Properties predicted by machine learning for possibly hypothetical materials.

We ran ML-HSE06 hybrid DFT on Ca3Al2Si3S12 (Ia-3d) and found that its clamped-ion dielectric permittivity ε(∞) is 5.23.
We ran ML-r2SCAN meta-GGA on HgPd4Te3 (Imm2) and found that its elastic shear modulus is 21.3 GPa.
We ran ML-r2SCAN meta-GGA on Sc5TaTc2O13 (P21) and found that its ΔEf is -3.15 eV atom⁻¹.
When lanthanum orthoarsenate (LaAsO4) (P2_1/m) (at 300 K) is calculated with ML-r2SCAN meta-GGA, the isotope-pure lattice thermal conductivity (LTC) is 3.3 W/m·K.